Estimates, from a fitted model

Columns: ML-estimated maximum zone-centre phonon frequency [cm⁻¹]; ML-estimated enthalpy of formation [eV per atom]; ML-estimated bulk modulus B [GPa]
cubic Li2NaYF6 (#225) = 535 -3.64 56
YAs3O9 = 978 -2.01 69
Fe3CoGeSe6 = 297 -0.40 52
InCr4O8 = 716 -2.27 209
CsLa6NbTe5O25 = 813 -2.55 93
SrZnCl4 = 295 -2.14 30.5
BiIr3Sb5 = 232 -0.36 138
Sr2CdSe3 = 189 -1.74 46.1
bismuth monofluoride = 230 -1.38 46.1
CaTeS3 = 377 -0.96 33.7
LaCaO3 = 613 -3.31 106
TbSi2B2 = 772 -0.53 135
NaI0.85Br0.15 = 137 -1.53 17.0
SrBaP2O7 = 1156 -3.13 61
Ni0.998Co0.002S2 = 484 -0.43 91
RbSrI3 = 138 -1.87 13.5
La2Li0.69Cu0.31O4 = 657 -3.20 117
cubic Sr0.98Ca0.02Se (#225) = 153 -2.34 47.0
CaHfF6 = 629 -4.10 44.6
Ca3MgV2O9 = 878 -3.03 95
triclinic NaBiH8O7 (#2) = 2801 -1.09 28.1
HTa(GeO3)3 = 1565 -2.10 69
NiGeO3 = 744 -1.72 203
K2CdGeO4 = 755 -1.87 56